Surrogate-model predictions

ML-predicted r²SCAN+rVV10 gives NaRhO$_{2}$(0001) (R-3m) covered by 4H SiC(0001)A a work of separation of 1.12 J/m^2.